These calculated values have been blurred a little, so none is exact.

Based on approximate HSE, the pair binding energy for neutral defects (> 0 is attractive) for a Hf–La defect pair (Hf_{Zr}–La_{Zr}) in baddeleyite (ZrO2) is estimated at about -0.33 eV.
For a Hf–O defect pair (Hf_{In}–O_{i}) in monoclinic indium gallium zinc oxide (InGaZnO4) (P2/m, no. 10, ordered alloy), we find the approximate HSE pair binding energy for neutral defects (> 0 is attractive) to be 0.6 eV.
For the pair binding energy for neutral defects (> 0 is attractive) for a C–vacancy defect pair (C_{P}–V_{P}) in ZB InP, the approximate HSE value is 1.30 eV.
The approximate HSE result for the pair binding energy for neutral defects (> 0 is attractive) of a Re–vacancy defect pair (Re_{W}–V_{W}) in 2H-WSe2 (remark: the donor level of Re_W is probably too deep) is about 0.6 eV.
The table lists the approximate HSE pair binding energy for neutral defects (> 0 is attractive) for a Si–Sr defect pair (Si_{Hf}–Sr_{Hf}) in monoclinic hafnium zirconium oxide (HfZrO4) (Pc, no. 7, ordered alloy) (remark: the host may rearrange around Si_Hf–Sr_Hf(0)) as about 1.40 eV.
Evaluating the pair binding energy for neutral defects (> 0 is attractive) for an Al–S defect pair (Al_{Ge}–S_{Ge}) in diamond-cubic Ge with approximate HSE gives about 1.03 eV.
Within the approximate HSE approximation, the pair binding energy for neutral defects (> 0 is attractive) for a Ge–Li defect pair (Ge_{Si}–Li_{i}) in diamond cubic Si takes the value -0.22 eV.
Our approximate HSE estimate of the pair binding energy for neutral defects (> 0 is attractive) for a Mg–Y defect pair (Mg_{Hf}–Y_{Hf}) in monoclinic hafnium zirconium oxide (HfZrO4) (Pc, no. 7, ordered alloy) (remark: Mg_Hf–Y_Hf can rearrange into a lower defect; the host may rearrange around Mg_Hf(0)) is 0.83 eV.
With approximate HSE, the pair binding energy for neutral defects (> 0 is attractive) for a C–Li defect pair (C_{O}–Li_{i}) in beta-Ga2O3 (C2/m, no. 12) is 0.7 eV.
Result for a B–N defect pair (B_{C}–N_{C}) in diamond (C), approximate HSE level, pair binding energy for neutral defects (> 0 is attractive): 6.12 eV.
Here the pair binding energy for neutral defects (> 0 is attractive) for Sn on Si's site next to interstitial H in alpha-quartz SiO2 (P3221) is given by approximate HSE as 0.9 eV.
The approximate HSE pair binding energy for neutral defects (> 0 is attractive) for a Si–vacancy defect pair (Si_{La}–V_{O}) in hexagonal La2O3 is about 0.3 eV.
The approximate HSE functional places the pair binding energy for neutral defects (> 0 is attractive) for C-site B adjacent to Si-site vanadium in 4H-SiC (P63mc, no. 186) at about 1.5 eV.
Note on a C–Y defect pair (C_{O}–Y_{Zr}) in monoclinic ZrO2 (P21/c, no. 14): pair binding energy for neutral defects (> 0 is attractive) with approximate HSE is 3.07 eV.
Using approximate HSE, we find that the pair binding energy for neutral defects (> 0 is attractive) for a Nb–vacancy defect pair (Nb_{Mo}–V_{Mo}) in 2H-MoS2 is -0.11 eV.
Question: For a W–O defect pair (W_{Hf}–O_{i}) in monoclinic hafnium zirconium oxide (HfZrO4) (Pc, no. 7, ordered alloy), what is the pair binding energy for neutral defects (> 0 is attractive) in approximate HSE? Answer: 2.63 eV.
Turning to a B–Te defect pair (B_{Ga}–Te_{As}) in zincblende GaAs (F-43m, no. 216), the approximate HSE pair binding energy for neutral defects (> 0 is attractive) amounts to about -0.2 eV.
